A fitted model's guesses for possibly hypothetical materials (not calculations)

According to ML-r2SCAN, ZnSr2Ga [P4/mmm] has a ρλ figure of merit along the worst transport axis of 23.1 ×10⁻¹⁶ Ω m².
According to ML-r2SCAN, Sc2InP [Cmcm] has a ρλ figure of merit along the worst transport axis of 63 ×10⁻¹⁶ Ω m².
According to ML-r2SCAN, Zr2Co2GeSiC [C2] has a ρλ figure of merit along the worst transport axis of 42.5 ×10⁻¹⁶ Ω m².
According to ML-r2SCAN+rVV10, TiRu2P3 [Pmn21] has a ρλ figure of merit along the worst transport axis of 48.6 ×10⁻¹⁶ Ω m².
According to ML-r2SCAN+rVV10, La6LiTe3S2 [C2/m] has a ρλ figure of merit along the worst transport axis of 51 ×10⁻¹⁶ Ω m².
According to ML-r2SCAN, TbAl2 [I41/amd] has a ρλ figure of merit along the worst transport axis of 23.1 ×10⁻¹⁶ Ω m².
According to ML-r2SCAN, Y3Co3Zn [Cmcm] has a ρλ figure of merit along the worst transport axis of 45.6 ×10⁻¹⁶ Ω m².
At the ML-r2SCAN level, CuSiAsTe [Pmn21] shows a ρλ figure of merit along the worst transport axis of 313 ×10⁻¹⁶ Ω m².
According to ML-r2SCAN, Ga4Au5 [Cmmm] has a ρλ figure of merit along the worst transport axis of 15.3 ×10⁻¹⁶ Ω m².
At the ML-r2SCAN level, Hf3Os4Ga2 [I4/mmm] shows a ρλ figure of merit along the worst transport axis of 180 ×10⁻¹⁶ Ω m².
According to ML-r2SCAN, In3Mg2Ir3 [R-3m] has a ρλ figure of merit along the worst transport axis of 22.1 ×10⁻¹⁶ Ω m².
At the ML-r2SCAN level, YMgAg3 [Cmcm] shows a ρλ figure of merit along the worst transport axis of 17.6 ×10⁻¹⁶ Ω m².
At the ML-r2SCAN level, Sc8Mo4Pd9Pt27 [R-3m] shows a ρλ figure of merit along the worst transport axis of 40.9 ×10⁻¹⁶ Ω m².
According to ML-r2SCAN, Zr9W4Cu [P63/mmc] has a ρλ figure of merit along the worst transport axis of 31.0 ×10⁻¹⁶ Ω m².
According to ML-r2SCAN, CuAg5Au5 [P-1] has a ρλ figure of merit along the worst transport axis of 11.8 ×10⁻¹⁶ Ω m².
At the ML-r2SCAN level, Ra2Ni7GaP3 [I-4m2] shows a ρλ figure of merit along the worst transport axis of 113 ×10⁻¹⁶ Ω m².
According to ML-r2SCAN, Zr2PdPtAl2 [P-6m2] has a ρλ figure of merit along the worst transport axis of 16.4 ×10⁻¹⁶ Ω m².
At the ML-r2SCAN level, Y2Ti2Ge2N [I4/mmm] shows a ρλ figure of merit along the worst transport axis of 30.4 ×10⁻¹⁶ Ω m².
At the ML-r2SCAN level, Mg2RhZrAs2 [Ibam] shows a ρλ figure of merit along the worst transport axis of 62 ×10⁻¹⁶ Ω m².
According to ML-r2SCAN, Al2CuAu2 [C2/m] has a ρλ figure of merit along the worst transport axis of 15.3 ×10⁻¹⁶ Ω m².
At the ML-r2SCAN level, Co2TiMg [P4/mmm] shows a ρλ figure of merit along the worst transport axis of 41.3 ×10⁻¹⁶ Ω m².
According to ML-r2SCAN, TaAu6Cd [P1] has a ρλ figure of merit along the worst transport axis of 26.8 ×10⁻¹⁶ Ω m².
According to ML-r2SCAN, Ac2Se [C2/m] has a ρλ figure of merit along the worst transport axis of 49.4 ×10⁻¹⁶ Ω m².
According to ML-r2SCAN, Ca3Y3Sn4 [Amm2] has a ρλ figure of merit along the worst transport axis of 76 ×10⁻¹⁶ Ω m².
At the ML-r2SCAN level, Au8PtSc2 [P-1] shows a ρλ figure of merit along the worst transport axis of 19.9 ×10⁻¹⁶ Ω m².
At the ML-r2SCAN level, AlRh2 [P6/mmm] shows a ρλ figure of merit along the worst transport axis of 12.9 ×10⁻¹⁶ Ω m².
According to ML-r2SCAN, YZnBi [Pnma] has a ρλ figure of merit along the worst transport axis of 102 ×10⁻¹⁶ Ω m².
According to ML-r2SCAN, BiGa2Sn [P2/m] has a ρλ figure of merit along the worst transport axis of 13.6 ×10⁻¹⁶ Ω m².
At the ML-r2SCAN level, V3Cr6In10C15 [Pnma] shows a ρλ figure of merit along the worst transport axis of 223 ×10⁻¹⁶ Ω m².
At the ML-r2SCAN level, La5Au2Ag5 [C2/m] shows a ρλ figure of merit along the worst transport axis of 29.6 ×10⁻¹⁶ Ω m².
At the ML-r2SCAN+rVV10 level, Sc2Te3 [P2/m] shows a ρλ figure of merit along the worst transport axis of 347 ×10⁻¹⁶ Ω m².
At the ML-r2SCAN level, Mg5Sc3ZnSn6 [I4] shows a ρλ figure of merit along the worst transport axis of 33.9 ×10⁻¹⁶ Ω m².